# Predictions of a model fitted to DFT

compound & functional & remark & Φm,eff [eV] \\
\hline
Co₃Nb/a-Al₂O₃ interface & ML-DFT (r2SCAN) & a learned potential made the glass; this method failed a lab check & 4.19 \\
NbSc/a-Al₂O₃ interface & ML-DFT (r2SCAN) & a learned potential made the glass; this method failed a lab check & 3.49 \\